Learned estimates of DFT results for possibly hypothetical materials

ML-r2SCAN+rVV10 run on Sr3Y2GePbO10 [P1], (01-1) surface finished: ionization energy = 5.25 eV
ML-HSE06 with spin–orbit coupling run on SrPAu2S2 [C2/m] finished: electron effective mass = 0.34 electron masses
ML-r2SCAN run on largely disordered AuTi on amorphous ZrO2 (remark: a learned potential made the glass; this method failed a lab check) finished: effective work function = 3.81 eV
ML-r2SCAN run on (110)-oriented NaAlSi2O6 surface [C2/c] finished: ionization energy = 7.62 eV
ML-r2SCAN+rVV10 run on (100)-oriented K3Ti2Si4Bi3O18 surface [P1] finished: surface energy = 0.79 J/m²
ML-r2SCAN run on LiMgIrTi [F-43m] finished: estimated band gap = 0.40 eV
ML-r2SCAN run on (111)-oriented MgAu3Hf2 surface [Cmmm] finished: work function = 3.96 eV
ML-HSE06 with spin–orbit coupling run on Al0.0625In0.9375P/Hg0.125Zn0.125Cd0.3125Mg0.4375Se heterostructure on In0.5625Al0.4375As(110) (remark: this method failed a lab check) finished: electron barrier from the first layer into the second = -0.02 eV
ML-r2SCAN+rVV10 with HSE06 band edges run on NaAlTe2 [I4/mcm], Na vacancy, in the growth that favours it most (remark: further charges may be stable) finished: formation energy with Fermi level in mid gap = -0.05 eV
ML-HSE06 run on TcSbSiO8 [C2221] finished: estimated band gap = 3.49 eV
ML-r2SCAN run on Sb2SeO4F6 [P212121] finished: electronic permittivity = 2.56
ML-r2SCAN run on Zr3OP [R-3] finished: plasma energy in r2SCAN = 2.56 eV